Estimates for ideal, clean interfaces

[ML-estimated r2SCAN+rVV10] GaN (101̄0) [P6₃mc] with a BaBr₂ (101) [Pnma] overlayer: work of separation = 0.86 J/m²
[ML-estimated r2SCAN+rVV10] Sb₂Te₃ (0001) [R3̄m] with a Mo (110) [Im3̄m] overlayer (remark: this method failed a lab check: work of separation): work of separation = 2.01 J/m²